Crystal; Symmetry; System; Method; Ionization potential [eV]
TiMo2SeO10; P2_1, #4; (10-2) slab; ML-r²SCAN; 8.30